# Approximate values from a learned model

When a-Nb42Sb20Se38 (at.%) is calculated with ML-r2SCAN+rVV10 (remark: a learned potential made the glass), the formation energy relative to the pure elements is -0.46 eV/atom.

We ran ML-r2SCAN+D3 on a-Al12As12Te67Se9 (at.%) (remark: a learned potential made the glass) and found that its energy of formation (E_form) is -0.06 eV/atom.

We ran ML-r2SCAN+rVV10 with HSE06 band edges on Pd(111) on BeO(11−20) (wurtzite structure) and found that its φ_Bn is 5.73 eV.

When tetragonal thallium thulium vanadium oxide (TlTm3V4O16) (#115) (at a temperature of 300 K) is calculated with ML-r2SCAN+rVV10, the lattice thermal conductivity without isotope scattering is 3.5 W/m-K.

We ran ML-PBEsol with spin–orbit coupling on hexagonal tungsten nickel germanide (WNiGe2) (#194) and found that its electrical resistivity at 300 K is 33.9 μΩ-cm.

We ran ML-r2SCAN+U and HSE06 on triclinic SnS2O6 (#2) and found that its low-frequency dielectric constant is 9.1.

We ran ML-r2SCAN+rVV10 on C20H12O5W (P-1) and found that its electron band mass is 7.5 m_0.

We ran ML-r2SCAN+rVV10 on monoclinic Sb2TeO2 (#12) and found that its estimated band gap is 0.49 eV.

We ran ML-r2SCAN on Ba3Ga2Cu2Si2Ni2 (R3m) and found that its estimated band gap is 0.00 eV.

We ran an ML model of a dielectric-dependent hybrid with spin–orbit coupling on the LaGaO3–BaxPb1−xZrO3 (x = 0.5) heterointerface on BiAl0.5Lu0.5O3(001) (remark: this method failed a lab check) and found that its ΔE_v (LaGaO3 relative to Ba0.5Pb0.5ZrO3) is -0.80 eV.

We ran ML-r2SCAN, quasi-harmonic to first order on tetragonal calcium zinc selenide (CaZn3Se4) (#121) and found that its r²SCAN orientation-averaged coefficient of linear thermal expansion at 300 K is 7.3 ppm/K.

We ran ML-HSE06 on trigonal barium hafnium lead oxide (Ba3Hf2PbO9) (#164) and found that its optical permittivity ε_opt is 4.23.

We ran ML-r2SCAN on tetragonal ordered BeTe0.6Se0.4 (#119) and found that its electron band mass is 0.40 m_0.

We ran ML-r2SCAN on a-(SiO2)0.5(La2O3)0.137(SrO)0.25(Al2O3)0.112 (remark: a learned potential made the glass) and found that its estimated E_gap (incl. tail states) is 4.40 eV.

When Y3TiO6 (Cmc21) is calculated with ML-r2SCAN, the effective mass of holes is 19.4 m_0.

We ran ML-r2SCAN on rhombohedral Sr2YUCu3O10 (#146) (remark: without LO-TO splitting) and found that its ω_max(Γ) is 704 cm⁻¹.

When the monoclinic intermetallic ZrNi5Pd (71-1) surface (#12) is calculated with ML-r2SCAN, the workfunction is 4.45 eV.

When Sc2AlCrO6 (R3) is calculated with ML-r2SCAN+U, the modulus of rigidity is 106 GPa.

When a neutral Pt-site vacancy in monoclinic intermetallic Cd2Ni5Pt10 (#5) (in the platinum-rich limit) is calculated with ML-r2SCAN, the E_f is 1.01 eV.

We ran ML-r2SCAN on BaCdPF (P4/nmm) and found that its electronic dielectric permittivity ε_el (r2SCAN meta-GGA) is 6.41.

We ran ML-r2SCAN on ThCr2Si2-type SmNi2As2 and found that its Drude plasma frequency is 4.34 eV.

When amorphous Sb32Te68 is calculated with ML-r2SCAN+D3 (remark: a learned potential made the glass), the energy of formation (E_form) is 0.01 eV/atom.

We ran ML-r2SCAN+U on monoclinic zinc titanium oxide (ZnTi2O6) (#12) (at a temperature of 300 K) and found that its lattice thermal conductivity without isotope scattering is 4.0 W/m-K.

We ran ML-r2SCAN on monoclinic chromium titanium vanadium sulfide (Cr2TiVS6) (#12) and found that its effective mass of holes is 1.47 m_0.

When Al substituting for Ge in trigonal Ge3TeSe2 (#156) (at the allowed chemical potentials that minimize its formation energy) is calculated with ML-r2SCAN+rVV10 with HSE06 band edges (remark: further charges may be stable), the formation energy (E_F = E_g/2) is 1.04 eV.

When a-(SiO2)0.742(Al2O3)0.182(Y2O3)0.075 is calculated with ML-r2SCAN+rVV10 (remark: a learned potential made the glass), the density is 2.82 g/cc.

When the BaxSr1−xTiO3 (x = 0.5)–SrTiO3 heterointerface on KTaO3(001) is calculated with an ML model of a dielectric-dependent hybrid with spin–orbit coupling (remark: this method failed a lab check), the ΔE_v (Ba0.5Sr0.5TiO3 relative to SrTiO3) is 0.01 eV.

We ran ML-r2SCAN on orthorhombic Mg6Be5Ga10MoAu2 (#71) and found that its ΔE_f is -0.14 eV/atom.

We ran ML-PBEsol on monoclinic intermetallic FeNi3 (#12) and found that its electrical resistivity at 300 K is 2.21 μΩ-cm.

We ran ML-r2SCAN on Li in Al at 850 K and found that its GB segregation free energy is -0.20 eV.

When V_Pd migration in cubic intermetallic Pd11Sn5 (#221) (path: the easiest) is calculated with ML-r2SCAN on a learned potential's paths, the activation barrier for hopping is 0.70 eV.

We ran ML-r2SCAN with HSE06 band edges on the Hf2Pd/InGaP2 (110) metal-semiconductor junction (remark: this method failed a lab check) and found that its φ_Bn is 0.73 eV.